Crystal & Symmetry & System & Theory & Remark & Result \\
\hline
C14H28Eu2N4O24 & P-1 & - & ML-r²SCAN+rVV10 & - & energy of formation -1.0 eV/atom \\
Al1 Li1 S2 & R-3m & - & ML-r²SCAN+rVV10, quasi-harmonic to first order & - & mean linear thermal expansion at 300 K by r2SCAN 20 10⁻⁶/K \\
single-layer α-In2Se3 (octahedral indium down) contacted by graphite & - & - & ML-r²SCAN+rVV10 with HSE06 band edges & this method failed a lab check & electron barrier -0.2 eV \\
B1 Gd1 Ge2 Hf5 & R-3m & - & ML-r²SCAN & - & shear modulus 69 GPa \\
Ca1 Cu2 O8 V2 & I41cd & - & ML-r²SCAN+U & - & shear modulus 39 GPa \\
orthorhombic zirconium digermanide (010)/chalcopyrite-type CuPN2(100) interface & - & - & ML-r²SCAN+rVV10 & this method failed a lab check & work of separation 2.8 J/m² \\
Zn2Cd3Cl10 & P-1 & - & ML-HSE06 & - & estimated band gap 4.7 eV \\
non-crystalline Si–Te–S (31 at.% Si, 33 at.% Te and 36 at.% S) & - & - & ML-r²SCAN with HSE06's shift & a learned potential made the glass; this method failed a lab check & estimated Tauc gap 1.6 eV \\
Al1 As4 Ca4 Li1 & P4bm & - & ML-r²SCAN+rVV10 & - & mean linear thermal expansion at 300 K 14 ppm/K \\
body-centered cubic silver phosphate (110) covered by hexagonal silver cobalt oxide (10-10) & - & - & ML-r²SCAN+rVV10 with HSE06 band edges & - & valence offset (film less substrate) -0.3 eV \\
amorphous Zr40Mo45Ni15 & - & - & ML-r²SCAN & a learned potential made the glass & density 8.2 g/cm³ \\
Ba(OH)2·H2O & Pmc21 & - & ML-r²SCAN and r²SCAN+rVV10 & - & static permittivity 8 \\
Y6In2O & P-3m1 & - & ML-r²SCAN & - & bulk modulus 64 GPa \\
O7 Sn2 Tl2 & Fd-3m & neutral O-site vacancy, O-rich limit & ML-r²SCAN & - & defect formation energy 1.6 eV \\
O8 S2 Sn1 Sr1 & P-3 & (10-11) face & ML-r²SCAN & - & ionization energy 6.7 eV \\
amorphous Pt74Cu16B10 & - & - & ML-r²SCAN & a learned potential made the glass & density 14.8 g/cm³ \\